Surrogate-model predictions for known or invented materials (not simulated directly):

crystal & functional & remark & result \\
\hline
amorphous Si$_{0.46}$Ta$_{0.4}$Y$_{0.14}$O$_{1.06}$N$_{0.71}$ & ML-r2SCAN & a learned potential made the glass & predicted E$_{gap}$ (incl. tail states) 2.61 eV \\
amorphous Si$_{0.78}$Y$_{0.2}$Sc$_{0.02}$O$_{1.19}$N$_{0.46}$ & ML-r2SCAN & a learned potential made the glass & predicted E$_{gap}$ (incl. tail states) 3.63 eV \\
amorphous As$_{16}$Se$_{84}$ (at.%) & ML-HSE06 & a learned potential made the glass & predicted bandgap without tail states 2.16 eV \\
amorphous Si$_{0.68}$Sr$_{0.32}$O$_{0.98}$N$_{0.46}$ & ML-HSE06 & a learned potential made the glass & predicted E$_{gap}$ (incl. tail states) 4.23 eV \\
amorphous Mg$_{0.45}$Si$_{0.36}$Sc$_{0.19}$O$_{1.11}$N$_{0.23}$ & ML-HSE06 & a learned potential made the glass & predicted E$_{gap}$ (incl. tail states) 4.40 eV \\
amorphous Ge42Sb12S46 & ML-HSE06 & a learned potential made the glass & predicted bandgap without tail states 1.83 eV \\
amorphous As$_{49}$S$_{51}$ (at.%) & ML-HSE06 & a learned potential made the glass & predicted bandgap without tail states 2.47 eV \\
amorphous Ge16As8S31Te45 & ML-r2SCAN+D3 & a learned potential made the glass & predicted bandgap without tail states 1.28 eV \\
amorphous Ga$_7$Si$_{13}$As$_{36}$Te$_{44}$ (at.%) & ML-r2SCAN+D3 & a learned potential made the glass & predicted bandgap without tail states 1.18 eV \\
amorphous Si$_4$Se$_{76}$S$_{20}$ (at.%) & ML-HSE06 & a learned potential made the glass & predicted bandgap without tail states 2.43 eV \\
amorphous Al$_{0.67}$La$_{0.26}$Ti$_{0.07}$O$_{1.12}$N$_{0.28}$ & ML-HSE06 & a learned potential made the glass & predicted E$_{gap}$ (incl. tail states) 3.88 eV \\
amorphous Ge$_{17}$Sb$_{18}$S$_{65}$ (at.%) & ML-r2SCAN+D3 & a learned potential made the glass & predicted bandgap without tail states 2.23 eV \\
amorphous Si$_{17}$As$_{29}$Sb$_{18}$Te$_{30}$Se$_6$ (at.%) & ML-HSE06 & a learned potential made the glass & predicted bandgap without tail states 1.53 eV \\
amorphous As$_4$Te$_{96}$ (at.%) & ML-r2SCAN+D3 & a learned potential made the glass & predicted bandgap without tail states 0.85 eV \\
amorphous SiO$_2$–Ta$_2$O$_5$–MgO (87.2 mol% SiO$_2$, 6.4 mol% Ta$_2$O$_5$, 6.4 mol% MgO) & ML-r2SCAN & a learned potential made the glass & predicted E$_{gap}$ (incl. tail states) 3.95 eV \\
amorphous Ru45Ga8S47 & ML-r2SCAN+D3 & a learned potential made the glass & predicted bandgap without tail states 2.13 eV \\
amorphous Al$_{0.54}$Si$_{0.46}$O$_{0.88}$N$_{0.56}$ & ML-HSE06 & a learned potential made the glass & predicted E$_{gap}$ (incl. tail states) 4.27 eV \\
amorphous Ga$_{56}$Ge$_{20}$As$_8$Te$_{16}$ (at.%) & ML-r2SCAN+D3 & a learned potential made the glass & predicted bandgap without tail states 1.41 eV \\
amorphous Y$_2$O$_3$–La$_2$O$_3$–SiO$_2$ (48.6 mol% Y$_2$O$_3$, 34.9 mol% La$_2$O$_3$, 16.5 mol% SiO$_2$) & ML-HSE06 & a learned potential made the glass & predicted E$_{gap}$ (incl. tail states) 4.94 eV \\
amorphous Ge$_7$As$_{17}$Sb$_{13}$S$_{63}$ (at.%) & ML-r2SCAN+D3 & a learned potential made the glass & predicted bandgap without tail states 2.11 eV \\
amorphous Y$_2$O$_3$–SiO$_2$ (37 mol% Y$_2$O$_3$, 63 mol% SiO$_2$) & ML-HSE06 & a learned potential made the glass & predicted E$_{gap}$ (incl. tail states) 5.63 eV \\
amorphous Si$_{0.6}$Y$_{0.4}$O$_{1.04}$N$_{0.51}$ & ML-r2SCAN & a learned potential made the glass & predicted E$_{gap}$ (incl. tail states) 3.58 eV \\
amorphous Si$_{0.93}$La$_{0.07}$O$_{1.43}$N$_{0.36}$ & ML-r2SCAN & a learned potential made the glass & predicted E$_{gap}$ (incl. tail states) 3.55 eV \\
amorphous Si42Sc31Cr27 oxide & ML-HSE06 & a learned potential made the glass & predicted E$_{gap}$ (incl. tail states) 4.22 eV \\
amorphous In$_{21}$Sb$_{79}$ (at.%) & ML-HSE06 & a learned potential made the glass & predicted bandgap without tail states 1.34 eV \\
amorphous Al$_2$O$_3$–SiO$_2$–Y$_2$O$_3$ (27.7 mol% Al$_2$O$_3$, 54 mol% SiO$_2$, 18.2 mol% Y$_2$O$_3$) & ML-HSE06 & a learned potential made the glass & predicted E$_{gap}$ (incl. tail states) 5.64 eV \\
amorphous Sb$_{19}$Se$_{23}$S$_{58}$ (at.%) & ML-r2SCAN+D3 & a learned potential made the glass & predicted bandgap without tail states 1.37 eV \\
amorphous Ge$_{24}$Si$_{16}$S$_{60}$ (at.%) & ML-r2SCAN+D3 & a learned potential made the glass & predicted bandgap without tail states 2.35 eV \\
amorphous Si47Sr26Sc23Mn4 oxynitride with 14% N & ML-HSE06 & a learned potential made the glass & predicted E$_{gap}$ (incl. tail states) 4.51 eV \\
amorphous As79Al21 oxide & ML-r2SCAN & a learned potential made the glass & predicted E$_{gap}$ (incl. tail states) 3.42 eV \\
amorphous Ga$_2$O$_3$–Al$_2$O$_3$ (59 mol% Ga$_2$O$_3$, 41 mol% Al$_2$O$_3$) & ML-HSE06 & a learned potential made the glass & predicted E$_{gap}$ (incl. tail states) 4.44 eV \\
amorphous TiO$_2$–Al$_2$O$_3$–Ta$_2$O$_5$ (62.1 mol% TiO$_2$, 20.7 mol% Al$_2$O$_3$, 17.2 mol% Ta$_2$O$_5$) & ML-r2SCAN & a learned potential made the glass & predicted E$_{gap}$ (incl. tail states) 3.07 eV \\